Surrogate-model predictions

W on Al's site next to interstitial Cr in zinc-blende AlAs (space group F-43m) was studied in surrogate hybrid DFT (HSE06), where its binding energy for W_Al[0] + Cr_i[0] → (W_Al–Cr_i)[0] (positive means attraction) equals 0.91 eV.